Estimates for ideal, clean interfaces

compound & method & remark & work of separation W_sep [J/m^2] \\
\hline
TiN (001) coating on Pt-terminated PtCoO2 (0001) & estimated r2SCAN+rVV10 & this method has passed no lab check, and failed one on pairs that react & 3.89 \\
Pnma ZrGe(010) on P-3m1 HfTe2(0001) & estimated r2SCAN+rVV10 & - & 0.95 \\
Ga (111) on top of Ti3B4 (001) & estimated r2SCAN+rVV10 & - & 3.03 \\
Ti3AlN (110) on top of Sr2SnS4 (010) & estimated r2SCAN+rVV10 & this method failed a lab check: work of separation & 2.52 \\
CuAu3 (111) on top of ZnO (0001)A & estimated r2SCAN+rVV10 & this method failed a lab check: work of separation & 1.49 \\
P63mc ZnO(10-10) on R-3m RbDyO2(10-11) & estimated r2SCAN+rVV10 & - & 0.72 \\
I41/amd Sn(100) on Pm-3m HoHg(110) & estimated r2SCAN+rVV10 & - & 1.76 \\
V2B3 (111) on top of Nb3B4 (001) & estimated r2SCAN+rVV10 & - & 4.23 \\
YPO4 (110) on top of LaNbO4 (010) & estimated r2SCAN+rVV10 & - & 1.05 \\
Ba2SnO4 (001) on top of rhombohedral InSe (0001) & estimated r2SCAN+rVV10 & - & 0.31 \\
I41md NbAs(103) on Fd-3m YPt2(110) & estimated r2SCAN+rVV10 & - & 2.59 \\
Sr2Nb5O9 (001) on top of HfH2 (101) & estimated r2SCAN+rVV10 & - & 1.68 \\